Machine-learning estimates, not calculations

[ML-estimated DFT-HSE06] diamond (C), Na(i)-V(C) complex: binding energy of the complex for V(C)^{-2} + Na(i)^{+1} → (V(C)–Na(i))^{-1} (> 0 is attractive) = 6.62 eV
[surrogate DFT-HSE06] monoclinic ZrO2 (P21/c), Fe on Zr's site next to Nb on Zr's site: binding energy of the complex for Fe(Zr)^{-1} + Nb(Zr)^{+1} → (Fe(Zr)–Nb(Zr))^{0} (> 0 is attractive) = 0.26 eV
[surrogate DFT-HSE06] 2H-AlN, Ti(Al)-In(Al) complex: binding energy of the complex for In(Al)^{0} + Ti(Al)^{+1} → (In(Al)–Ti(Al))^{+1} (> 0 is attractive) = 0.02 eV
[ML-estimated DFT-HSE06] HfZrO4 (Pc), La on Hf's site next to Mg on Zr's site, an ordered alloy: binding energy of the complex for La(Hf)^{-1} + Mg(Zr)^{0} → (La(Hf)–Mg(Zr))^{-1} (> 0 is attractive) = 0.94 eV
[ML-predicted DFT-HSE06] β-Si3N4, C(N)-B(Si) complex: binding energy of the complex for neutral defects (> 0 is attractive) = 1.9 eV
[ML-estimated DFT-HSE06] c-BN, complex of interstitial vanadium and an oxygen dopant on a nitrogen site: binding energy of the complex for O(N)^{+1} + vanadium(i)^{+1} → (O(N)–vanadium(i))^{+2} (> 0 is attractive) = -0.44 eV
[ML-predicted DFT-HSE06] 2H-WSe2, Ti(W)-Mo(W) complex: binding energy of the complex for Fermi energy at mid-gap (> 0 is attractive) = -0.19 eV
[ML-DFT-HSE06] InGaZnO4 (P2/m), K(i)-Hf(In) complex, ordered mixed crystal: binding energy of the complex for Hf(In)^{+1} + K(i)^{+1} → (Hf(In)–K(i))^{+2} (> 0 is attractive) = -0.21 eV
[estimated DFT-HSE06] sinoite (Si2N2O), Zn(Si)-O(N) complex: binding energy of the complex for O(N)^{+1} + Zn(Si)^{-2} → (O(N)–Zn(Si))^{-1} (> 0 is attractive) = 2.95 eV
[surrogate DFT-HSE06] alpha-Al2O3, I(O)-F(O) complex: binding energy of the complex for F(O)^{+1} + I(O)^{+1} → (F(O)–I(O))^{+2} (> 0 is attractive) = 0 eV
[surrogate DFT-HSE06] β-Ga2O3 (C2/m), O(i)-Zn(Ga) complex: binding energy of the complex for neutral defects (> 0 is attractive) = 1.29 eV
[ML-predicted DFT-HSE06] hexagonal La2O3, N(i)-Mg(La) complex: binding energy of the complex for neutral defects (> 0 is attractive) = 2.53 eV